A fitted model's guesses for possibly hypothetical materials:

According to ML-DFT-r2SCAN, NiGaAl (space group Pnma, #62) has an ωp,min of 4.78 eV.
At the ML-DFT-r2SCAN level, La4Ce3Cu3Ge6Ru6 (space group P-31m, #162) shows an ωp,min of 1.24 eV.
At the ML-DFT-r2SCAN level, Mo2In4Al3 (space group C2/m, #12) shows an ωp,min of 2.18 eV.
According to ML-DFT-r2SCAN, TiRh2Ge (space group Cmcm, #63) has an ωp,min of 2.12 eV.
According to ML-DFT-r2SCAN, Y3ZnCAs (space group P-3m1, #164) has an ωp,min of 0.93 eV.
At the ML-DFT-r2SCAN level, SrMn3 (space group P-6m2, #187) shows an ωp,min of 0.87 eV.
According to ML-DFT-r2SCAN, TiRh5 (space group Cmmm, #65) has an ωp,min of 4.09 eV.
At the ML-DFT-r2SCAN level, Sr2Au3Ag4Sn (space group Imm2, #44) shows an ωp,min of 3.43 eV.
According to ML-DFT-r2SCAN, Ca2AgAs5 (space group I-42m, #121) has an ωp,min of 2.04 eV.
According to ML-DFT-r2SCAN, HfCoIr4Zn2 (space group P4/mmm, #123) has an ωp,min of 3.30 eV.
According to ML-DFT-r2SCAN, LiN (space group Immm, #71) has an ωp,min of 1.47 eV.
At the ML-DFT-r2SCAN level, Ba2CaPt4Ga3 (space group P-4m2) shows an ωp,min of 2.95 eV.